{"formula": "CaLiW2O6", "sg": "P21/c", "case": "(10-1) surface", "xc": "an ML model of the study of adsorption in HSE06+D4 (starting from r²SCAN's structures)", "OH adsorption energy (HSE06+D4) [eV]": -1.61}
{"formula": "non-crystalline SiO2-Ta2O5-Sc2O3 (molar ratio 87.6:10.1:2.2)", "xc": "ML-DFT-HSE06", "remark": "a learned potential made the glass", "predicted Eg (with band tails) [eV]": 5.37}
{"formula": "YWMnGa2", "sg": "I-4m2, tetragonal", "xc": "ML-DFT-r2SCAN", "predicted electronic band gap [eV]": 0.00}
{"formula": "Ti2NiSi2", "sg": "C2/m, monoclinic", "xc": "ML-DFT-r2SCAN", "E_f [eV per atom]": -0.79}
{"formula": "KHgPSe3", "sg": "Cmc21", "case": "(111) surface", "xc": "ML-r²SCAN+rVV10", "specific surface energy [J m-2]": 0.33}
{"formula": "non-crystalline Si0.95B0.05O0.79N0.79", "xc": "ML-r²SCAN with HSE06's shift", "remark": "a learned potential made the glass; this method failed a lab check", "predicted Tauc-plot optical bandgap [eV]": 5.06}
{"formula": "non-crystalline Te31Se27Ge22Sb20", "xc": "ML-r²SCAN+rVV10", "remark": "a learned potential made the glass", "elastic modulus (E) [GPa]": 21.3}
{"formula": "C11H13BrN2O5Mn", "sg": "P-1, triclinic", "xc": "ML-r²SCAN+rVV10", "mh* [mₑ]": 23.9}
{"formula": "ZrAl6V5O18", "sg": "Cc, monoclinic", "xc": "ML-r²SCAN+U and HSE06", "ε(0)": 14.9}
{"formula": "Sr2Zn6Ge3", "sg": "P-62m, hexagonal", "case": "Ge_Zn–Zn_Ge double antisite, charge: 0", "xc": "ML-DFT-r2SCAN", "swap energy ΔE_swap for two nearby atoms [eV]": 0.68}
{"formula": "Ba3Cu4Ge4", "sg": "Immm, orthorhombic", "xc": "ML-DFT-r2SCAN", "Drude plasma frequency [eV]": 3.29}
{"formula": "ZrPd12Al3", "sg": "P4/mmm, tetragonal", "case": "Pd_Zr–Zr_Pd double antisite, charge: 0", "xc": "ML-DFT-r2SCAN", "swap energy ΔE_swap for two nearby atoms [eV]": 0.66}
{"formula": "Ba3LuMnH6O6", "sg": "R3m, rhombohedral", "xc": "ML-DFT-r2SCAN", "compression modulus [GPa]": 64}
{"formula": "non-crystalline Sn0.59Zr0.19Bi0.16Al0.06O0.91N0.66", "xc": "ML-DFT-r2SCAN", "remark": "a learned potential made the glass", "static k value": 23.1}
{"formula": "amorphous Zr67Y33 oxynitride with 5% N", "xc": "ML-DFT-r2SCAN", "remark": "a learned potential made the glass", "static k value": 22.7}
{"formula": "Cu2FeAlO5", "sg": "P-1, triclinic", "xc": "ML-r²SCAN+U", "high-frequency dielectric constant": 5.27}
{"formula": "film of crystalline W3Au on a-HfSiO4", "xc": "ML-DFT-r2SCAN", "remark": "a learned potential made the glass; this method failed a lab check", "EWF [eV]": 4.58}
{"formula": "Pt", "sg": "P6_3/mmc, hexagonal", "case": "dilute Ni impurity", "xc": "ML-DFT-r2SCAN", "solution energy relative to the elemental solute [eV]": -0.38}
{"formula": "ordered LiGdTe0.5Se1.5", "sg": "Cc, monoclinic", "xc": "ML-DFT-r2SCAN", "E_f [eV per atom]": -1.81}
{"formula": "Cs2Ta2W9S22(001) surface", "sg": "Amm2, orthorhombic", "xc": "ML-DFT-r2SCAN", "specific surface energy [J m-2]": 0.11}
{"formula": "ferroelectric orthorhombic HfO2(100) covered by CrB(111)", "xc": "ML-r²SCAN+rVV10 with HSE06 band edges", "remark": "this method failed a lab check", "ΦBn [eV]": 2.01}
{"formula": "MnTiGeO5", "sg": "Pnma, orthorhombic", "xc": "ML-r²SCAN+U, with HSE06's ε∞", "ε(0)": 13.1}
{"formula": "interface of PbTiO3 with NaNbO3 (substrate: SrHfO3(001))", "xc": "an ML model of a dielectric-dependent hybrid with spin–orbit coupling", "remark": "this method failed a lab check", "CBO (NaNbO3 relative to PbTiO3) [eV]": -0.19}
{"formula": "YRuP(11-22) surface", "sg": "P-62m, hexagonal", "xc": "an ML model of the study of adsorption in HSE06+D4 (starting from r²SCAN's structures)", "CO adsorption energy (HSE06+D4) [eV]": -2.61}